Calculated results with some random noise added

According to approximate HSE06 hybrid DFT, Sc on Hf's site next to W on Hf's site in HfZrO4 (Pc) (an ordered alloy) has a transition level above valence band (0/-1) of 4.23 eV.